Estimates, from a fitted model

Columns: ML-estimated electrical resistivity [μΩ cm]; ML-estimated Debye temperature [K]
ErPtSn: 45.2, 252
Ce2SbN2 (I4/mmm, no. 139): 218, 260
CeP2Rh2: 104, 356
BaCo2Sb2: 81, 247
Ti7Fe3Si8: 141, 594
Ga12Nd2Ir: 46.0, 292
Ce3BeBiSb: 247, 195
LaMoAs3: 151, 293
TlNb4C3 (P63/mmc, no. 194): 56, 459
Sc5Ni9Ga7: 43.0, 363
B13Nb5: 16.1, 871
Na1.41Al0.98Si0.59Ga0.014: 213, 351
MnFe2Ge2: 188, 368
Ba0.99In0.01Cu1.86P2: 65, 307
Sr2Ni12As7: 91, 334
K(PdSb3)4: 165, 198
Ag24Si136: 52, 432
V2AgS4: 618, 268
La5B6: 80, 321
SrSb2: 110, 203
HoOs4Sb12: 213, 265
YRhC: 74, 354
CeRhAs5: 151, 305
Tm3Al5 (Fdd2): 60, 363